Surrogate-model predictions for possibly hypothetical materials:

- TlMg/amorphous Al2O3 gate stack, with 7 O/nm² at the interface: ML-r²SCAN (remark: a learned potential made the glass) unrelaxed work of separation 3.16 J/m²
- crystalline OsC/amorphous ZrO2 gate stack: ML-r²SCAN (remark: a learned potential made the glass) unrelaxed work of separation 1.83 J/m²
- largely disordered Ru3Lu on amorphous SiO2: ML-r²SCAN (remark: a learned potential made the glass) unrelaxed work of separation 2.76 J/m²
- crystalline Mo3Ir/amorphous HfO2 gate stack, with 7 O/nm² at the interface: ML-r²SCAN (remark: a learned potential made the glass) unrelaxed work of separation 2.73 J/m²